an amorphous SiO2–HfO2 dielectric stack incorporating a layer of Ti–Zr–O with cation fractions of 75% Ti and 25% Zr was studied in ML-DFT-r2SCAN (remark: a learned potential made the glass; this method failed a lab check; the HfO2 is largely crystalline), where its shift in threshold voltage equals -0.066 V. Within ML-DFT-r2SCAN, tetragonal Sr8ScTaTi7Ge7 (space group I41md) is found to have a free-carrier plasma frequency of 1.32 eV. cubic In3AlSb4 (space group P-43m) was studied in ML-r2SCAN and r2SCAN+rVV10, where its static dielectric constant ε_0 equals 15.1. Within ML-DFT-r2SCAN, the (101) face of monoclinic CuGe2Fe3 (space group Cc) is found to have a specific surface energy of 1.30 J m⁻². Zr6Ta2Mo9W2 (space group P21/m) was studied in ML-DFT-r2SCAN, where its intrinsic resistivity at 300 K equals 22.5 uOhm cm. Within ML-DFT-r2SCAN, monoclinic Nb2V3P2 (space group C2/m) is found to have a ΔH_f of -0.75 eV/atom. Ge migration by the vacancy mechanism in GeSi2O6 (space group C2/m) (charge: 2, path: the easiest) was studied in ML-HSE06 on a learned potential's paths, where its barrier height for migration equals 1.85 eV. Within ML-DFT-r2SCAN, amorphous Ni56Co29B15 (remark: a learned potential made the glass; the modulus is about 15% above a fully relaxed glass's) is found to have an E of 139 GPa. tetragonal Mg5Se4S (space group I-4) was studied in ML-DFT-r2SCAN, where its electronic contribution to the dielectric constant from r2SCAN equals 4.13. Within ML-r2SCAN+rVV10, amorphous Ge–Hf–Al–O–N (14.5 at.% Ge, 13.3 at.% Hf, 11.3 at.% Al, 37.8 at.% O and 23.1 at.% N) (remark: a learned potential made the glass) is found to have a formation energy of -2.15 eV/atom. Within an ML model of a dielectric-dependent hybrid+SOC, Ba0.5Ca0.5Sn0.5Ti0.5O3/PbTiO3 on PbTiO3(001) (remark: this method failed a lab check) is found to have a conduction band offset of the second layer with respect to the first layer of -1.21 eV. Zr3AlN(010) on Bi2Te3(0001) was studied in ML-r2SCAN+rVV10 with HSE06 band edges (remark: this method failed a lab check), where its electron Schottky barrier equals -0.58 eV. orthorhombic Sr7Cu2Ag3Sb8 (space group Amm2) was studied in ML-r2SCAN+rVV10, where its ΔH_f equals -0.84 eV/atom. amorphous ZrH (atomic ratio Zr:H = 87:13, ρ = 2.572 g/cm³) was studied in ML-r2SCAN+rVV10 (remark: a learned potential made the glass), where its formation energy equals 0.07 eV/atom. Within ML-r2SCAN+rVV10 with HSE06 band edges, Fm-3m RbH(110) on C2/m BaBiO3(111) is found to have a valence band offset of the film with respect to the substrate of -0.94 eV. Within ML-DFT-r2SCAN, orthorhombic Lu3Al3Cl5O4F5 (space group Pnma) (T/K = 300) is found to have an isotopically pure lattice thermal conductivity of 2.48 W/(m K).